crystal & symmetry & theory & estimated lowest direct bandgap [eV] \\
\hline
hexagonal InZr₂GeN₅ & P6₃/mmc & ML-r2SCAN meta-GGA & 1.19 \\